These calculated values have been blurred a little, so none is exact.

Going by approximate r2SCAN+rVV10 with HSE06 band edges, the hole barrier from the lower sheet into the upper for monolayer copper tungsten sulfide stacked on monolayer indium monoselenide (remark: this method failed a lab check: barrier for holes) should be 0.16 eV.
For ScOBr on HfS2 (remark: this method failed a lab check: barrier for holes), we find the approximate r2SCAN+rVV10 with HSE06 band edges hole barrier from the lower sheet into the upper to be about 1.62 eV.
The approximate r2SCAN+rVV10 with HSE06 band edges number for the hole barrier from the lower sheet into the upper of monolayer lanthanum oxychloride stacked on monolayer platinum ditelluride (remark: this method failed a lab check: barrier for holes) is about 3.75 eV.
Approximate r2SCAN+rVV10 with HSE06 band edges | monolayer platinum ditelluride stacked on monolayer HfSSe (remark: unreliable, as it has next to no gap; this method failed a lab check: barrier for holes) | hole barrier from the lower sheet into the upper | -1.76 eV
In this work, the hole barrier from the lower sheet into the upper for monolayer magnesium bromide stacked on monolayer hafnium disulfide (remark: this method failed a lab check: barrier for holes) at the approximate r2SCAN+rVV10 with HSE06 band edges level is 0.75 eV.
Note that the approximate r2SCAN+rVV10 with HSE06 band edges hole barrier from the lower sheet into the upper for MoTeS on SbI3 (remark: this method failed a lab check: barrier for holes) is about 0.3 eV.
Approximate r2SCAN+rVV10 with HSE06 band edges predicts the hole barrier from the lower sheet into the upper for monolayer lanthanum oxychloride stacked on monolayer cadmium chloride (remark: this method failed a lab check: barrier for holes) to be about -0.34 eV.
If you need the hole barrier from the lower sheet into the upper for GaSe on WTe2 (remark: this method failed a lab check: barrier for holes), approximate r2SCAN+rVV10 with HSE06 band edges gives 2.01 eV.
In approximate r2SCAN+rVV10 with HSE06 band edges, the hole barrier from the lower sheet into the upper associated with WSi2N4 on MoSi2N4 (remark: this method failed a lab check: barrier for holes) is -0.6 eV.
The hole barrier from the lower sheet into the upper for monolayer MoₓW₁₋ₓSe₂ (x = 0.25) stacked on monolayer molybdenum sulfide selenide (remark: this method failed a lab check: barrier for holes), according to approximate r2SCAN+rVV10 with HSE06 band edges, is -1.1 eV.
At the approximate r2SCAN+rVV10 with HSE06 band edges level, the hole barrier from the lower sheet into the upper for LaOBr on WSi2N4 (remark: this method failed a lab check: barrier for holes) is about 2.06 eV.
Within the approximate r2SCAN+rVV10 with HSE06 band edges approximation, the hole barrier from the lower sheet into the upper for monolayer MoSi₂N₄ stacked on monolayer WSTe (remark: this method failed a lab check: barrier for holes) takes the value about 1.6 eV.
In the case of PbI2 on SiH (remark: this method failed a lab check: barrier for holes), the hole barrier from the lower sheet into the upper from approximate r2SCAN+rVV10 with HSE06 band edges is 1.04 eV.
Method: approximate r2SCAN+rVV10 with HSE06 band edges; property: hole barrier from the lower sheet into the upper; structure: monolayer yttrium oxyiodide stacked on monolayer molybdenum diselenide (remark: this method failed a lab check: barrier for holes); value: 0.86 eV.
The approximate r2SCAN+rVV10 with HSE06 band edges hole barrier from the lower sheet into the upper for monolayer MoₓW₁₋ₓTe₂ (x = 0.25) stacked on monolayer HfSSe (remark: unreliable, as it has next to no gap; this method failed a lab check: barrier for holes) is -1.3 eV.
Note that the approximate r2SCAN+rVV10 with HSE06 band edges hole barrier from the lower sheet into the upper for monolayer tin monosulfide stacked on monolayer ZrSeS (remark: this method failed a lab check: barrier for holes) is -0.5 eV.
Using approximate r2SCAN+rVV10 with HSE06 band edges, we find that the hole barrier from the lower sheet into the upper for BiOCl on SnSb2Te4 (remark: this method failed a lab check: barrier for holes) is about 2.8 eV.
